Estimated by a model fitted to DFT

With estimated HSE06, we obtain for Ti_Mo–Zr_Mo in molybdenite (MoS2) (P6_3/mmc, hexagonal) a binding energy of the complex (Ti_Mo[0] + Zr_Mo[-2] -> (Ti_Mo-Zr_Mo)[-2], positive = bound) of 0.13 eV. With ML-HSE06, we obtain for Cl_i–K_i in diamond-cubic Ge a binding energy of the complex (Cl_i[0] + K_i[+1] + e⁻ -> (Cl_i-K_i)[0], positive = bound) of 0.41 eV. Calculations on Y on Zr's site next to interstitial Li in monoclinic ZrO2 (P21/c) with surrogate HSE06 yield a binding energy of the complex (neutral defects, positive = bound) of 4.88 eV. Calculations on Zr_Al–Cu_i in corundum (Al2O3) with ML-HSE06 (remark: shallow levels aren't counted) yield an E_c − ε(+2/+1) of 2.69 eV. With ML-estimated r2SCAN, we obtain for Al migration by the interstitial mechanism in SrTiO3 (I4/mcm) (tetragonal, charge +3) a migration barrier of 0.84 eV. With ML-predicted HSE06, we obtain for interstitial Cl next to interstitial Ni in diamond cubic Si (Fd-3m) a binding energy of the complex (neutral defects, positive = bound) of 0.32 eV. Calculations on Al_Si–Zr_Si in sinoite (Si2N2O) with ML-predicted HSE06 yield a binding energy of the complex (Al_Si[+1] + Zr_Si[0] -> (Al_Si-Zr_Si)[+1], positive = bound) of 0.3 eV. Calculations on Cu migration by the vacancy mechanism in CoSi2 (Fm-3m) (fluorite-type, on Si's site, paired with a vacancy of Si) with ML-predicted r2SCAN yield a migration barrier of 1.68 eV. With ML-estimated HSE06, we obtain for Mg_Be–Re_Be in alpha-BeO (remark: shallow levels aren't counted) an E_c − ε(-3/-4) of 0.11 eV. With ML-HSE06, we obtain for Na_Al–Cr_i in wurtzite AlN (P6_3mc, hexagonal) a binding energy of the complex (Na_Al[-2] + Cr_i[+2] -> (Na_Al-Cr_i)[0], positive = bound) of 3.14 eV. Calculations on Na_Ga–Ti_Ga in monoclinic Ga2O3 with estimated HSE06 yield a binding energy of the complex (Na_Ga[0] + Ti_Ga[+1] -> (Na_Ga-Ti_Ga)[+1], positive = bound) of 0.48 eV. With ML-predicted HSE06, we obtain for B_Y–Si_Y in bixbyite Y2O3 a binding energy of the complex (n-type limit, E_F = E_c, positive = bound) of 0.81 eV. With ML-estimated HSE06, we obtain for Ti_Ga–F_i in zinc-blende GaSb a binding energy of the complex (neutral defects, positive = bound) of 1.26 eV. With surrogate HSE06, we obtain for Be_W–C_S in tungstenite (WS2) (P6_3/mmc, hexagonal) (remark: shallow levels aren't counted) an ε(-1/-2) − E_v of 0.86 eV. With ML-predicted HSE06, we obtain for H_i–Na_i in sphalerite ZnTe (remark: shallow levels aren't counted) an ε(+2/0) − E_v of 0.71 eV. Calculations on migration of the ruthenium interstitial in TiO2 (P4_2/mnm, tetragonal) (rutile, q=+3) with ML-r2SCAN yield a migration barrier of 2.11 eV.